{"compound": "Pb0.75As0.25 glass", "method": "ML-r2SCAN+rVV10", "remark": "a learned potential made the glass", "modulus of elasticity in tension [GPa]": 27.1}
{"compound": "amorphous Se42Ge38Sb11Ga9", "method": "ML-r2SCAN+rVV10", "remark": "a learned potential made the glass", "modulus of elasticity in tension [GPa]": 36.8}